Y5Sn2Se5 [I4/mmm]
functional: ML-DFT-HSE06
estimated energy gap: 0.00 eV

MgSrSeS [Pmn2_1]
functional: ML-DFT-HSE06
estimated energy gap: 3.45 eV

Sr2SbBr [R-3m]
functional: ML-DFT-HSE06
estimated energy gap: 1.60 eV

ZnCdSe2 [R3m]
functional: ML-DFT-HSE06
estimated energy gap: 1.74 eV

WZrTe4 [P-6m2]
functional: ML-HSE06+D3
estimated energy gap: 0.14 eV

Ca2In2Pd4Au [Fm-3m]
functional: ML-DFT-HSE06
estimated energy gap: 0.00 eV

Li2TlBr3 [P-4m2]
functional: ML-GW (G0W0 from r2SCAN)
estimated energy gap: 5.24 eV

NaSb3O8 [P1]
functional: ML-DFT-HSE06
estimated energy gap: 2.78 eV

CeTi6HfO16 [R-3m]
functional: ML-DFT-HSE06
estimated energy gap: 3.10 eV

ScVTe2O8 [P2_1/c]
functional: ML-DFT-HSE06
estimated energy gap: 4.11 eV

Mn5Ge8O22 [P63/m]
functional: ML-DFT-HSE06
estimated energy gap: 2.02 eV

C2Cl6KNO4U2 [P21/c]
functional: ML-DFT-HSE06
estimated energy gap: 3.67 eV

TlGdCu2F8 [I422]
functional: ML-DFT-HSE06
estimated energy gap: 3.89 eV

LiAlSi2C3 [Cmc2_1]
functional: ML-DFT-HSE06
estimated energy gap: 3.15 eV

CsHo2Ag3Te5 [Cmcm]
functional: ML-DFT-HSE06
remark: 4f levels left out
estimated energy gap: 1.61 eV

Li2CuTaTe4 [P-42m]
functional: ML-DFT-HSE06
estimated energy gap: 2.09 eV